{"formula": "GeS monolayer/PdBi₂", "xc": "ML-r²SCAN+rVV10", "unrelaxed work of separation [J/m²]": 0.40}
{"formula": "Sr2Sc3Pb4", "sg": "Pnma", "case": "(011) surface", "xc": "ML-DFT-r2SCAN", "surface energy [J/m2]": 0.81}